crystal, space group, system, method, remark, result
barium vanadium cadmium sulfide (BaV18Cd2S24), R-3, -, ML-r2SCAN meta-GGA, -, predicted bandgap 0.0 eV
Ni3Si5P, P3m1, -, ML-r2SCAN meta-GGA, -, heat of formation -0.3 eV per atom
In3AsTe3, Pmm2, -, ML-HSE06 hybrid DFT, -, predicted bandgap 0.6 eV
amorphous 22.5Ta2O5·45HfO2·19.4Al2O3·13.2B2O3, -, -, ML-r2SCAN+rVV10, a learned potential made the glass, Young's modulus (Y) 109 GPa
Fm-3m RbBr(100) on I-42m Cu2ZnGeSe4(001), -, -, ML-r2SCAN+rVV10 with HSE06 band edges, -, hole barrier from the film into the substrate -2.4 eV
yttrium scandium gold nitride (Y2Sc13AuN18), Cm, (010) surface plane, ML-r2SCAN+rVV10, -, ionization potential (IP) 3.6 eV
BaAg5(0001)/rhombohedral alumina(0001) Schottky contact, -, -, ML-r2SCAN+rVV10 with HSE06 band edges, this method failed a lab check, Schottky barrier height for electrons 3.9 eV
"Ta2Se3(10-1)/Gd2BiO2(103) junction, coincidence cell 2", -, -, ML-r2SCAN+rVV10, this method failed a lab check, work of separation 0.7 J/m2
nickel disilicide (110) contact to 1L tin monosulfide, -, -, ML-r2SCAN+rVV10, -, unrelaxed interfacial cleavage energy 0.6 J/m2
Mn2In5 intermetallic, P63/mmc, "neutral Mn vacancy (VMn), at the Mn-rich extreme", ML-r2SCAN meta-GGA, -, ΔEf 0.2 eV
vanadium zinc nitride (V3Zn2N), P4132, (110) surface plane, ML-r2SCAN meta-GGA, -, E_surf 2.5 J/m2
HfRe2BC, Cmcm, -, ML-r2SCAN meta-GGA, -, shear modulus 135 GPa
Mg5Al2Zn17In2Ag4, R-3m, -, ML-r2SCAN meta-GGA, -, compression modulus 78 GPa
BaAgB3S6, Cc, at T = 300 K, ML-r2SCAN meta-GGA, -, kL (no isotope scattering) 0.6 W/mK
amorphous SiO2/HfO2 with an oxide layer of 75% Y and 25% W, -, -, ML-r2SCAN meta-GGA, a learned potential made the glass; this method failed a lab check; the HfO2 is largely crystalline, change in threshold voltage -0.30 V
"ZnCdSe (Zn fraction 0.4375)/Zn0.4375Cd0.3125Mg0.25S0.125Se0.875 heterojunction, coherently strained to (001)-oriented Zn0.375Cd0.625Se", -, -, ML-HSE06 with spin–orbit coupling, this method failed a lab check, hole barrier from the first layer into the second layer 0.2 eV
rubidium calcium fluoride (RbCaF3), Pm-3m, -, ML-r2SCAN meta-GGA, -, static dielectric constant ε0 11
a-Si8Sb6Se86, -, -, an ML model of a learned potential, -, ρ_mass 4.0 g cm⁻³
strontium hafnium zirconium nitride (Sr2HfZr3N6), P3m1, (10-10) surface plane, ML-r2SCAN meta-GGA, -, E_surf 1.4 J/m2
AlGaN2(0001)–La4Rh3 interface, -, -, ML-r2SCAN meta-GGA, -, interface energy 0.7 J/m2
V4Fe3TeAs2O20, P1, -, ML-r2SCAN+U, -, CBM effective mass 7 mₑ
amorphous 71SiO2·10.3P2O5·9.7La2O3·9Al2O3, -, -, ML-r2SCAN meta-GGA, a learned potential made the glass, static relative permittivity εr 6.6
B5As3S2, Pnma, temperature: 300, ML-r2SCAN+rVV10, -, "κL (avg., isotopically pure, 300 K, r2SCAN-BTE) 94 W/mK"
calcium cadmium oxide (Ca4CdO5), P63mc, -, ML-r2SCAN+rVV10, -, heat of formation -2.8 eV per atom